A fitted model's guesses for possibly hypothetical materials.

According to ML-RPBE, the (110) Mn2V3CoPd3Rh19 surface (Pmn21) has a ΔE_CH3* (RPBE) of 0.50 eV.